Estimated by a model fitted to DFT

HfZrO4 in Pc, one Cr atom in an interstitial position adjacent to substitutional Be on the Zr site, an ordered alloy
functional: estimated HSE06
energy gain upon Be_Zr(-2) + Cr_i(-1) → Be_Zr–Cr_i(-3): 0.51 eV

Ge, interstitial Hf atom [+2], diamond-cubic
functional: ML-estimated HSE06
long-range migration barrier: 1.6 eV